Properties predicted by machine learning

With ML-r²SCAN, we obtain for a (103)-oriented tetragonal Co2RhZn2 surface (space group I4/mmm) a surface energy of 1.8 J m⁻².
With ML-r²SCAN, we obtain for a (411)-oriented cubic Sr3Ru4O12 surface (space group Im-3m) a surface energy of 1.2 J m⁻².